These calculated values have been blurred a little, so none is exact

* wurtzite gallium mononitride (P63mc), P-on-N substitution paired with a N vacancy: approximate HSE06 (0/1-) thermodynamic transition level above the valence band edge 2.82 eV
* corundum (aluminum(III) oxide), Ge-on-Al substitution paired with a N-on-O substitution: approximate HSE06 (0/2-) thermodynamic transition level above the valence band edge 6.07 eV
* monoclinic hafnium(IV) oxide (P21/c), N-on-O substitution paired with a Si-on-Hf substitution: approximate HSE06 (2+/1-) thermodynamic transition level above the valence band edge 2.18 eV
* quartz (silicon(IV) oxide) (P3221), C-on-O substitution paired with a P-on-Si substitution: approximate HSE06 (remark: C_O–P_Si(-1) is lower with its parts further apart) (0/1-) thermodynamic transition level above the valence band edge 5.2 eV
* wurtzite AlN (P63mc), Hf on Al's site next to Si on Al's site: approximate HSE06 (2+/1+) thermodynamic transition level above the valence band edge 4.25 eV
* hafnium zirconate (HfZrO4) (Pc), Si-on-Hf substitution paired with a Sr-on-Hf substitution, chemically ordered alloy: approximate HSE06 (remark: the host may rearrange around Si_Hf–Sr_Hf(0)) (0/2-) thermodynamic transition level above the valence band edge 1.72 eV